Estimated by a model fitted to DFT

- P63/mmc Sm(0001) on P212121 BaGeO3(001): estimated r2SCAN+rVV10 (remark: this method failed a lab check: work of separation) work of separation 1.18 J/m²